Output of a DFT surrogate for possibly hypothetical materials

[ML-r²SCAN+rVV10] K5ReO6 (C2/m), (40-1) surface: surface energy per unit area = 0.56 J m⁻²
[ML-r²SCAN+rVV10 with HSE06 band edges] 1L PdSe2/TaSe2 (remark: this method failed a lab check): electron Schottky barrier = 1.67 eV